{"compound": "KTi3Sn3Te9", "space_group": "P-1", "method": "ML-r²SCAN", "modulus of elasticity in shear [GPa]": 14.5}
{"compound": "GaCdY6C2", "space_group": "Fm-3m", "method": "ML-r²SCAN", "modulus of elasticity in shear [GPa]": 56}